Machine-learning estimates, not calculations

Formula, Method, Remark, Ideal work of separation [J/m^2]
Sn(100) on a LiPd(10-10) substrate, ML-predicted r2SCAN+rVV10, -, 2.5
Ru4Si3(001) on a Bi2SiO5(110) substrate, ML-predicted r2SCAN+rVV10, this method failed a lab check: work of separation, 2.1
Mo3Te4(10-11) on a KAlF4(001) substrate, ML-predicted r2SCAN+rVV10, this method failed a lab check: work of separation, 0.2
Ta2GaC(0001) on a Na2PtO2(011) substrate, ML-predicted r2SCAN+rVV10, this method failed a lab check: work of separation, 0.8
NiAl(110) on a Mg3Nb6O11(10-10) substrate, ML-predicted r2SCAN+rVV10, this method failed a lab check: work of separation, 1.6
Zr(0001) on a Sr2Nb5O9(001) substrate, ML-predicted r2SCAN+rVV10, -, 2.7
CoSi2(110) on a LaS(100) substrate, ML-predicted r2SCAN+rVV10, -, 1.9
Im-3m Nb(110) on Pa-3 PdSb2(110), ML-predicted r2SCAN+rVV10, -, 3.2
Zr5Ge3(10-10) on a CsS(011) substrate, ML-predicted r2SCAN+rVV10, this method failed a lab check: work of separation, 1.9
HfSi2(010) on a ZrMo2(110) substrate, ML-predicted r2SCAN+rVV10, -, 4.8
Ba2CaWO6(110) on a SmSF(001) substrate, ML-predicted r2SCAN+rVV10, -, 0.9
I4/mcm Co2B(101) on P-3m1 PtTe2(0001), ML-predicted r2SCAN+rVV10, -, 1.7
TbZn(111) on a ScS(100) substrate, ML-predicted r2SCAN+rVV10, -, 1.6
TbHg(110) on a LaGa2(0001) substrate, ML-predicted r2SCAN+rVV10, -, 2.1
Ni(111) on a TiSb2(101) substrate, ML-predicted r2SCAN+rVV10, -, 3
Pm-3m ScAl3(100) on P63/mmc K3As(0001), ML-predicted r2SCAN+rVV10, this method failed a lab check: work of separation, 0.6
NbTe4(100) on a hexagonal CdS(11-20) substrate, ML-predicted r2SCAN+rVV10, this method failed a lab check: work of separation, 0.4
RbCl(100) on a MgTe(10-10) substrate, ML-predicted r2SCAN+rVV10, -, 0.4
SrGa4(112) on a Zn2SnO4(001) [spinel (100)] substrate, ML-predicted r2SCAN+rVV10, this method failed a lab check: work of separation, 1.8
Fm-3m PrH2(111) on P-3m1 CaZn2P2(10-11), ML-predicted r2SCAN+rVV10, this method failed a lab check: work of separation, 0.9
YGe(010) on a Bi2O2S(110) substrate, ML-predicted r2SCAN+rVV10, this method failed a lab check: work of separation, 2.1
WC(10-11) on a cubic HfO2(110) substrate, ML-predicted r2SCAN+rVV10, this method failed a lab check: work of separation, 2.1
P4/mmm MnIr(112) on P6/mmm YCu5(10-10), ML-predicted r2SCAN+rVV10, -, 3.4
triclinic HfZrO4(001) [baddeleyite (001)] on a GeAsSe(001) substrate, ML-predicted r2SCAN+rVV10, -, 0.5